Estimates, from a fitted model

Columns: ML-estimated average volume per atom [Å³]; ML-estimated formation enthalpy [eV/atom]
PuIr4 is 16.96 -0.40
Na8U2Fe3P6O22 is 12.84 -2.5
magnesium polonide (MgPo) is 35.5 -0.77
UAlRu0.1Rh0.9 is 18.55 -0.67
UNiSn2O6 (space group I4/m, No. 87) is 13.53 -2.2
Rb4Eu2UGe4O16 is 16.82 -2.6
UTeCu2 is 19.43 -0.42
ThSiNi3S3O16 is 11.69 -2.0